Zr8V6Cu3Bi6As3 (C2/m) by ML-r²SCAN → wavelength (dip in reflectance) 504 nm
Hf2AlGa6Ru5 (I4mm) by ML-r²SCAN → wavelength (dip in reflectance) 495 nm
Sc2Ti4Ga5Fe5Sb4 (Pnma) by ML-r²SCAN → wavelength (dip in reflectance) 482 nm
Y2AlZnCu2 (P6_3/mmc) by ML-r²SCAN → wavelength (dip in reflectance) 423 nm
Sm4Mg3ScCu4 (R3m) by ML-r²SCAN → wavelength (dip in reflectance) 442 nm
Mg2Ti6Ga7Si4Ni16 (P-4m2) by ML-r²SCAN → wavelength (dip in reflectance) 528 nm
Co2HfAs (Cmcm) by ML-r²SCAN → wavelength (dip in reflectance) 504 nm
Ag4Rh3Ga (Immm) by ML-r²SCAN → wavelength (dip in reflectance) 466 nm
Hf3Bi13Pd3Pb2Se19 (Pmmn) by ML-r2SCAN+rVV10 → wavelength (dip in reflectance) 550 nm
Y3CaRh (C2/m) by ML-r²SCAN → wavelength (dip in reflectance) 441 nm
Zr3Nb4W (P4/mmm) by ML-r²SCAN → wavelength (dip in reflectance) 471 nm
Fr4RbHg3F12 (Im-3m) by ML-r²SCAN → wavelength (dip in reflectance) 568 nm
AgNi2Pd (P6_3/mmc) by ML-r²SCAN → wavelength (dip in reflectance) 475 nm
Ba3Rh3In (Cmcm) by ML-r²SCAN → wavelength (dip in reflectance) 510 nm
Pd4InAs3 (Imm2) by ML-r²SCAN → wavelength (dip in reflectance) 522 nm
La2Au6Si3 (C2/m) by ML-r²SCAN → wavelength (dip in reflectance) 511 nm